Machine-learning estimates, not calculations

{"formula": "corundum (Al2O3)", "case": "N substituting for O paired with a Fe interstitial", "xc": "ML-estimated HSE06", "remark": "shallow levels aren't counted", "charge-state transition level (2+/1+) referenced to the VBM [eV]": 2.3}
{"formula": "beta-Ga2O3", "sg": "C2/m", "case": "Mo on Ga's site next to Mo on Ga's site", "xc": "ML-predicted HSE06", "pair binding energy for neutral pair from neutral constituents (energy cost of separating the pair) [eV]": 0.19}
{"formula": "baddeleyite (ZrO2)", "case": "Ga substituting for Zr paired with a Ni interstitial", "xc": "ML-HSE06", "remark": "shallow levels aren't counted", "charge-state transition level (1+/0) referenced to the VBM [eV]": 2.43}
{"formula": "monoclinic HfO2", "case": "O vacancy paired with a Cu interstitial", "xc": "ML-predicted HSE06", "pair binding energy for Fermi energy at mid-gap (energy cost of separating the pair) [eV]": 0.26}
{"formula": "4H-SiC", "sg": "P6_3mc, hexagonal", "case": "As substituting for Si paired with Sr substituting for C", "xc": "ML-HSE06", "pair binding energy for neutral pair from neutral constituents (energy cost of separating the pair) [eV]": 2.77}
{"formula": "hexagonal BN", "case": "Ag substituting for B paired with P substituting for B", "xc": "ML-HSE06", "remark": "shallow levels aren't counted", "charge-state transition level (1−/2−) under the CBM [eV]": 1.06}
{"formula": "quartz (SiO2)", "sg": "P3_221, trigonal", "case": "Ca substituting for Si paired with Hf substituting for Si", "xc": "estimated HSE06", "pair binding energy for Fermi energy at the conduction band edge (energy cost of separating the pair) [eV]": 0}
{"formula": "LaAlO3", "sg": "R-3c", "case": "Cu migration by the interstitial mechanism, rhombohedral, charge 0", "xc": "estimated HSE06", "migration barrier [eV]": 1.21}
{"formula": "hexagonal GaN", "sg": "P6_3mc, hexagonal", "case": "migration of the As interstitial, wurtzite, charge state +1", "xc": "ML-predicted r2SCAN", "migration barrier [eV]": 1.08}
{"formula": "sphalerite-type CdTe", "case": "Al substituting for Cd paired with F substituting for Te", "xc": "ML-predicted HSE06", "pair binding energy for (Al_{Cd}–F_{Te})^{0} from Al_{Cd}^{1+} + F_{Te}^{1-} (energy cost of separating the pair) [eV]": 0.62}
{"formula": "diamond cubic Si", "sg": "Fd-3m, cubic", "case": "substitutional N dopant paired with a Mn interstitial", "xc": "surrogate HSE06", "pair binding energy for neutral pair from neutral constituents (energy cost of separating the pair) [eV]": 2.29}
{"formula": "monoclinic ZnGaInO4", "sg": "P2/m, monoclinic", "case": "migration of the Sc interstitial, ordered crystalline, charge state +3", "xc": "ML-predicted r2SCAN", "migration barrier [eV]": 1.35}